Formula	Space group	System	Functional	Remark	Result
NbSe$_4$	C2/c	(010) surface plane, from the bulk band edges	ML-r2SCAN+rVV10	-	ionization energy 4.6 eV
Sr in Ni at 600 K	-	-	ML-r2SCAN	-	free energy of segregation to grain boundaries -2.2 eV
InGaO$_3$	P6$_3$/mmc	F$_\text{O}$ defect	ML-r2SCAN with HSE06 band edges	further charges may be stable	transition level above valence band (+1/0) 3.3 eV
potassium tantalate/bismuth indate heterojunction on BiInO$_3$(001)	-	-	an ML model of a dielectric-dependent hybrid + SOC	this method failed a lab check	hole barrier from the first layer into the second -0.5 eV
Tl3Y2PuTe6	C2/m	-	ML-r2SCAN	-	hole mass 0.5 m_e
V$_3$AgCO$_8$	Immm	-	ML-HSE06+D3	-	predicted band gap 1.7 eV
BaAgP(0001) with a dinickel boride (101) overlayer	-	-	ML-r2SCAN+rVV10	this method failed a lab check	work of separation 1.4 J/m²
Si$_{0.47}$Sr$_{0.35}$Al$_{0.18}$O$_{1.56}$ glass	-	-	ML-r2SCAN+rVV10	a learned potential made the glass	density 3.3 g/cm³